| Formula | Theory | Remark | Formation energy [eV/atom] |
|---|---|---|---|
| amorphous ZrO2-SiO2-B2O3 (38.9 mol% SiO2 and 11.1 mol% B2O3, balance ZrO2) | ML-r²SCAN+rVV10 | a learned potential made the glass | -3.17 |
| amorphous Ge56Se34Si10 | ML-r²SCAN+rVV10 | a learned potential made the glass | -0.03 |
| amorphous W69Ti24Si7 | ML-r2SCAN meta-GGA | a learned potential made the glass | 0.21 |
| amorphous Al0.66Si0.34OxNy (N/(N+O) = 0.49) | ML-r²SCAN+rVV10 | a learned potential made the glass | -2.15 |
| amorphous P36Ge52Se12 | ML-r²SCAN+rVV10 | a learned potential made the glass | 0.06 |
| amorphous Ge52Sb16Te32 | ML-r²SCAN+rVV10 | a learned potential made the glass | 0.11 |
| amorphous As21S31Se48 | ML-r²SCAN+rVV10 | a learned potential made the glass | 0.04 |
| amorphous Al2O3-HfO2-Sc2O3-SiO2 (26.3 mol% Al2O3, 19.7 mol% Sc2O3 and 13.1 mol% SiO2, balance HfO2) | ML-r²SCAN+rVV10 | a learned potential made the glass | -3.51 |
| amorphous Y2O3-Al2O3-HfO2 (37.1 mol% Y2O3 and 24.2 mol% Al2O3, balance HfO2) | ML-r²SCAN+rVV10 | a learned potential made the glass | -3.66 |
| amorphous Al64Y24Pb12 oxide | ML-r²SCAN+rVV10 | a learned potential made the glass | -3.21 |
| amorphous Al75Ta21Ti4 oxide | ML-r²SCAN+rVV10 | a learned potential made the glass | -3.18 |
| amorphous Ge4In59Se37 | ML-r²SCAN+rVV10 | a learned potential made the glass | -0.34 |
| amorphous Si55B27Ge18 oxide | ML-r²SCAN+rVV10 | a learned potential made the glass | -2.63 |
| amorphous SiO2-GeO2-Al2O3-B2O3 (38.8 mol% GeO2, 9.4 mol% Al2O3 and 8.2 mol% B2O3, balance SiO2) | ML-r²SCAN+rVV10 | a learned potential made the glass | -2.49 |
| amorphous Ge54P6S37Sb3 | ML-r²SCAN+rVV10 | a learned potential made the glass | -0.05 |
| amorphous Sb59Se30S7Te4 | ML-r²SCAN+rVV10 | a learned potential made the glass | -0.05 |